{"compound": "AlGaSb2(001) with a VNi3 overlayer", "method": "ML-r²SCAN", "specific interface energy γi [J m-2]": 0.66}
{"compound": "Sn4Ge2Te3Se3", "space_group": "#1", "system": "Al atom occupying a Sn lattice site", "method": "ML-HSE06", "remark": "further charges may be stable", "charge-state transition level (0/-1) referenced to the VBM [eV]": 0.25}
{"compound": "interface of In0.6875Ga0.3125As0.6875Sb0.3125 with InAlAs (In content 31.25%) on a (110) CdS0.5Se0.5 substrate", "method": "ML-HSE06 + SOC", "remark": "this method failed a lab check", "valence band offset of the first layer with respect to the second layer [eV]": 0.62}
{"compound": "platinum sulfide PtS", "space_group": "#198", "method": "ML-r2SCAN, quasi-harmonic to first order", "direction-averaged linear expansion coefficient αL(300 K) computed with the r2SCAN functional [×10⁻⁶ K⁻¹]": 5.0}
{"compound": "W–Si metallic glass (69 at.% W and 31 at.% Si)", "method": "ML-r²SCAN", "remark": "a learned potential made the glass; the modulus is about 15% above a fully relaxed glass's", "modulus of elasticity [GPa]": 234}
{"compound": "Tl3UBr6", "space_group": "P21/c", "method": "ML-r2SCAN+U+rVV10", "electron effective mass [m_0]": 1.04}
{"compound": "Ni2FeIn3NaP8", "space_group": "#1", "method": "ML-r²SCAN", "rigidity modulus [GPa]": 51}
{"compound": "Cu-Al compound Cu5Al3", "space_group": "#11", "method": "ML-r²SCAN", "formation energy [eV/atom]": -0.19}
{"compound": "R-3m RbPrSe2(0001) on top of Fm-3m LuS(100)", "method": "ML-r2SCAN+rVV10", "remark": "this method failed a lab check", "interfacial work of separation [J m-2]": 0.17}
{"compound": "P4/nmm TaMoN(001) on top of P-3m1 SrMg2N2(0001)", "method": "ML-r2SCAN+rVV10 with HSE06 band edges", "remark": "this method failed a lab check", "Schottky barrier to the conduction band [eV]": 0.81}
{"compound": "magnesium tantalum silicide MgTaSi", "space_group": "#62", "method": "ML-r²SCAN", "electrical resistivity at 300 K [uOhm cm]": 32.9}
{"compound": "CdSiAsP", "space_group": "#9", "system": "C atom occupying a P lattice site", "method": "ML-r2SCAN with HSE06 band edges", "remark": "further charges may be stable", "charge-state transition level (0/-1) referenced to the VBM [eV]": 0.01}
{"compound": "GeAsS", "space_group": "#52", "system": "Sn atom occupying a S lattice site, optimal growth conditions for forming the defect", "method": "ML-r2SCAN+rVV10 with HSE06 band edges", "remark": "further charges may be stable", "formation energy with the Fermi level at midgap [eV]": 1.69}
{"compound": "lanthanum lithium silicide LaLiSi", "space_group": "#194", "system": "(10-12) slab", "method": "ML-r²SCAN", "electron work function [eV]": 3.03}
{"compound": "R-3 CaPtF6(01-12) on Fm-3m MgO(100)", "method": "ML-r2SCAN+rVV10 with HSE06 band edges", "valence band offset of the film with respect to the substrate [eV]": -2.06}
{"compound": "CaNO3Cl", "space_group": "#62", "method": "ML-r²SCAN", "rigidity modulus [GPa]": 14.9}
{"compound": "strontium tungsten oxide Sr5W3O14", "space_group": "#9", "method": "ML-r²SCAN", "rigidity modulus [GPa]": 55}
{"compound": "single-layer α-In2Se3 (octahedral In down)/As(01-12)", "method": "ML-r2SCAN+rVV10", "work per unit area to rigidly separate the interface [J m-2]": 0.35}
{"compound": "P-4m2 CdZnTe2(100) [zincblende (110)] on I-42m Ag2ZnGeSe4(001)", "method": "ML-r2SCAN+rVV10", "remark": "this method failed a lab check", "interfacial work of separation [J m-2]": 0.34}
{"compound": "AgLaSb2O5", "space_group": "#3", "method": "ML-r2SCAN+rVV10", "incompressibility [GPa]": 53}
{"compound": "YbNbS4", "space_group": "P2/c", "system": "(11-1) surface, from the bulk band edges", "method": "ML-r²SCAN", "ionisation energy [eV]": 6.24}
{"compound": "Ti3Si2B2", "space_group": "#164", "method": "ML-r²SCAN", "predicted bandgap [eV]": 0.00}
{"compound": "Y4P2O2Se", "space_group": "#12", "system": "(20-1) slab, from the bulk band edges", "method": "ML-r²SCAN", "ionisation energy [eV]": 4.48}
{"compound": "phosgenite-type Pb2CO3Br2", "method": "ML-r²SCAN", "electron effective mass [m_0]": 0.58}
{"compound": "barium copper oxide BaCu2O2", "space_group": "#141", "system": "H at an interstitial site", "method": "ML-DD-RSH-CAM", "remark": "further charges may be stable", "charge-state transition level (0/-1) referenced to the VBM [eV]": 2.81}
{"compound": "scandium hafnium nitride ScHf3N", "space_group": "#156", "system": "(0001) slab", "method": "ML-r²SCAN", "electron work function [eV]": 4.28}
{"compound": "Zr3H19C14BrO11", "space_group": "#19", "method": "ML-r2SCAN+rVV10", "rigidity modulus [GPa]": 9.0}
{"compound": "Cs2CdO2F4", "space_group": "C2/m", "system": "(20-1) surface", "method": "ML-r2SCAN+rVV10", "surface energy γ [J m-2]": 0.30}
{"compound": "Ag10Si4O13", "space_group": "#2", "system": "C atom occupying an O lattice site", "method": "ML-r2SCAN with HSE06 band edges", "remark": "further charges may be stable", "charge-state transition level (0/-1) referenced to the VBM [eV]": 1.48}
{"compound": "Zn", "space_group": "#194", "system": "single tin impurity atom", "method": "ML-r²SCAN", "solution enthalpy referenced to the pure solute element [eV]": 0.80}
{"compound": "cadmium magnesium fluoride CdMg2F6", "space_group": "#162", "system": "(10-11) slab", "method": "ML-r2SCAN+U", "ionisation energy [eV]": 9.02}
{"compound": "a-Ti0.5Zr0.5O1.45N0.36 on GaN", "method": "ML-r2SCAN with hybrid band edges", "remark": "a learned potential made the glass; this method failed a lab check", "conduction band offset of the insulator with respect to the semiconductor [eV]": 0.41}